ML estimates for materials that may not exist (not first-principles results):

[ML-HSE] amorphous Si57La26Ti17 oxide (remark: a learned potential made the glass): estimated energy gap including band tails = 4.84 eV